Estimates, from a fitted model

Each compound, then its ML-estimated band gap [eV]
LiIn0.15Ga0.85Te2 | 2.0
HgIr2Se4 | 0.78
HgTlSbSe3 | 1.4
Mn5Cs5Se12 | 1.2
BaCl0.3F1.7 | 8.6
BaAlGe0.96Sn0.04H | 0.68
CuNbKS3 | 1.2
CrSnTe3 | 0.20